Values estimated by a neural network for known or invented materials:

Formula	Method	Remark	Result
glassy In₀.₀₇Ge₀.₁₆Se₀.₇₇	ML-r2SCAN+rVV10	a learned potential made the glass	density 4.4 g/cm³
Cd(0001) on Ta-ended TaB2(0001) (aluminium diboride structure)	ML-r2SCAN+rVV10	this method failed a lab check	work of separation 2.9 J/m²